## Rb2TiTeO6(1 1 1) surface (space group Fm-3m, No. 225)
ML-RPBE results
adsorption energy of H by RPBE: -0.50 eV

## La-Ag-Pd-Au compound La3Ag4Pd8Au6 (space group P2_1/m, No. 11)
ML-r2SCAN meta-GGA results
energy of formation: -0.53 eV/atom